ML estimates for possibly hypothetical materials (not calculations)

Hf3N2 (R-3c), neutral N vacancy, N-rich by ML-r2SCAN meta-GGA → formation enthalpy 3.80 eV
BeS (P63mc), neutral Be vacancy, Be-rich by ML-r2SCAN+rVV10 → formation enthalpy 5.21 eV